# Values estimated by a neural network for real and hypothetical materials (not simulated directly)

ML-r2SCAN+U and HSE06 gives SrMnGe2S6 (C2/c) an integrated intensity of the strongest infrared absorption band of 540 km/mol.

ML-r2SCAN meta-GGA predicts that KSrVSe2O9 (P-1, no. 2) has an integrated intensity of the strongest infrared absorption band of 1299 km/mol.

ML-r2SCAN+rVV10 and r2SCAN predicts that InB2Sb3 (Cc, no. 9) has an integrated intensity of the strongest infrared absorption band of 172 km/mol.

ML-r2SCAN meta-GGA predicts that Li2Be2AsP (P-42m, no. 111) has an integrated intensity of the strongest infrared absorption band of 1170 km/mol.

ML-r2SCAN meta-GGA predicts that La2AuKO2Se2 (P-4m2, no. 115) has an integrated intensity of the strongest infrared absorption band of 2471 km/mol.

ML-r2SCAN meta-GGA predicts that MgCdS2 (I-42d, no. 122) has an integrated intensity of the strongest infrared absorption band of 455 km/mol.

ML-r2SCAN meta-GGA predicts that SrBiGa3O7 (Cmm2, no. 35) has an integrated intensity of the strongest infrared absorption band of 946 km/mol.

ML-r2SCAN meta-GGA gives Sn2GeF6 (P-1, no. 2) an integrated intensity of the strongest infrared absorption band of 600 km/mol.

ML-r2SCAN+U and HSE06 gives BaAl2(P2O7)2 (P-1, no. 2) an integrated intensity of the strongest infrared absorption band of 2413 km/mol.

ML-r2SCAN and HSE06 predicts that SrBa3Cu2O6 (Cm, no. 8) has an integrated intensity of the strongest infrared absorption band of 1241 km/mol.

ML-r2SCAN meta-GGA gives Ca2NdTaO6 (P21/c, no. 14) an integrated intensity of the strongest infrared absorption band of 1305 km/mol.

ML-r2SCAN meta-GGA gives CaSn(NO4)2 (P21/c, no. 14) an integrated intensity of the strongest infrared absorption band of 1701 km/mol.

ML-r2SCAN+rVV10 and r2SCAN gives ZnCd2O3 (I-4) an integrated intensity of the strongest infrared absorption band of 1468 km/mol.

ML-r2SCAN+U and HSE06 predicts that Sr2CrO4 (C2/c, no. 15) has an integrated intensity of the strongest infrared absorption band of 1062 km/mol.

ML-r2SCAN meta-GGA gives La2PuNb2V2O16 (I41/amd, no. 141) an integrated intensity of the strongest infrared absorption band of 6877 km/mol.

ML-r2SCAN+rVV10 and r2SCAN predicts that ZnCdPdS3 (Pm, no. 6) has an integrated intensity of the strongest infrared absorption band of 294 km/mol.

ML-PBEsol+U gives Sr4Ni2B2W5O24 (P4mm, no. 99) an integrated intensity of the strongest infrared absorption band of 5843 km/mol.

ML-r2SCAN+rVV10 and r2SCAN predicts that RaGeSe2 (Pmc21, no. 26) has an integrated intensity of the strongest infrared absorption band of 248 km/mol.

ML-r2SCAN+rVV10 and r2SCAN gives Eu3CrSi2B6H4O21 (Cm) an integrated intensity of the strongest infrared absorption band of 4168 km/mol.

ML-r2SCAN meta-GGA gives NaLuSe2 (R-3m, no. 166) an integrated intensity of the strongest infrared absorption band of 587 km/mol.

ML-r2SCAN+rVV10 and r2SCAN predicts that K7CaMgSCl9 (Pnma, no. 62) has an integrated intensity of the strongest infrared absorption band of 446 km/mol.

ML-r2SCAN meta-GGA gives La2BiGaO6 (P21/c, no. 14) an integrated intensity of the strongest infrared absorption band of 1411 km/mol.

ML-r2SCAN+rVV10 and r2SCAN gives NaSn2Br5 (I4/mcm, no. 140) an integrated intensity of the strongest infrared absorption band of 562 km/mol.

ML-r2SCAN+rVV10 and r2SCAN gives thallium chloride (Cmcm, no. 63) an integrated intensity of the strongest infrared absorption band of 145 km/mol.